Approximate values from a learned model for real and hypothetical materials:

Calculations on tetragonal magnesium ruthenium antimonide (MgRu2Sb2) (P4/mbm) with ML-DFT (r2SCAN) yield an Im ε_inter at ħω = 3 eV of 11.1. Calculations on cubic cesium strontium uranium oxide (Cs4SrU3O12) (Im-3m) with ML-r²SCAN shifted to the HSE06 gap yield a direct optical absorption onset E_onset at 10 μm⁻¹ of 4.32 eV. Calculations on tetragonal C1 Hf2 N1 (P4/mmm) with ML-DFT (r2SCAN) yield an electronic density of states at the Fermi level N(E_F) of 0.214 per eV per atom. Calculations on monoclinic As1 Be2 H1 (Pm) with ML-r²SCAN shifted to the HSE06 gap yield an Abbe's number of 13.0. Calculations on orthorhombic Ag8 Al2 Ge1 S10 Zn1 (Pmn21) with ML-r²SCAN shifted to the HSE06 gap yield a direct optical absorption onset E_onset at 1 μm⁻¹ of 2.06 eV. Calculations on C24H38Cu4Cl6Lu4O4 (P-1) with ML-r²SCAN+rVV10 shifted to the HSE06 gap yield an optical anisotropy Δn in the long-wavelength limit of 0.069. With ML-DFT (r2SCAN), we obtain for orthorhombic rubidium permanganate (Pnma) an electron effective mass for density of states calculations of 9.0 m_e. Calculations on monoclinic palladium indium telluride (Pd8InTe2) (C2/m) with ML-DFT (r2SCAN) yield a reflectivity (650 nm) of 59.5 %. Calculations on orthorhombic barium protactinium iridium fluoride (Ba7Pa2IrF12) (Ibca) with ML-r²SCAN+U yield a current spin polarisation P of 36 %. With ML-DFT (r2SCAN), we obtain for tetragonal scandium palladium silicide (ScPd5Si) (P4/mmm) a spectral width of the indefinite-permittivity range of 0.000 eV. Calculations on tetragonal Ca7 Ga8 Nb1 P8 Ru16 (I4mm) with ML-DFT (r2SCAN) yield an elastic stiffness C33 of 175 GPa. Calculations on tetragonal scandium nickel phosphide (ScNi2P2) (I4/mmm) with ML-DFT (r2SCAN) yield a Poisson's ratio σ of 0.287. Calculations on Sr6CaNiRu3Pt3O21 (P-1) with ML-DFT (r2SCAN) yield a mean phonon frequency of 316 cm⁻¹. Calculations on monoclinic cobalt yttrium iridium oxide (Co3YIrO6) (P21) with ML-DFT (r2SCAN) yield a frequency of the highest polar LO mode of 675 cm⁻¹. Calculations on monoclinic As1 Bi2 Nd6 Se3 (C2/m) with ML-r²SCAN+rVV10 yield an elastic stiffness C33 of 107 GPa. With ML-hybrid DFT (HSE06), we obtain for orthorhombic lutetium ruthenium oxide (LuRuO4) (Cmmm) a predicted minimum direct band gap of 1.81 eV. With ML-DFT (r2SCAN), we obtain for cubic Li2InAg intermetallic (F-43m) an interband ε_2 averaged over 800–2500 nm of 16.4. Calculations on monoclinic strontium magnesium protactinium phosphide (Sr3MgPa2P6) (C2) with ML-hybrid DFT (HSE06) yield a predicted smallest same-k valence-to-conduction gap with SOC of 1.58 eV. Calculations on tetragonal Fe6NbZn intermetallic (P4/mmm) with ML-DFT (r2SCAN) yield a spectral width of the indefinite-permittivity range of 0.000 eV. With ML-DFT (r2SCAN), we obtain for orthorhombic barium titanium silver oxide (Ba4Ti7AgO12) (Cmmm) an electronic density of states at the Fermi level N(E_F) of 0.228 per eV per atom. Calculations on cubic yttrium palladium phosphide (Y3Pd20P6) (Fm-3m) with ML-DFT (r2SCAN) yield a v_t of 1.99 km s⁻¹. Calculations on tetragonal titanium hafnium platinum carbide (Ti2HfPtC) (P4/mmm) with ML-DFT (r2SCAN) yield an absorption cross section per unit volume of a small sphere in water from 400 to 700 nm of 12.6 μm²/μm³. With ML-DFT (r2SCAN), we obtain for rhombohedral lanthanum rhodium antimonide (La2Rh3Sb) (R-3m) a L* (CIELAB colour) of 77.5. With ML-r²SCAN+rVV10, we obtain for AlSn7Te22As8 (P-4) a frequency of the highest phonon mode of 300 cm⁻¹.